Surrogate-model predictions

Crystal	Method	Remark	Work of separation (WoS) [J/m²]
P63/mmc AuSn(0001) on R-3m YOF(0001)	surrogate r2SCAN+rVV10	this method failed a lab check: work of separation	0.02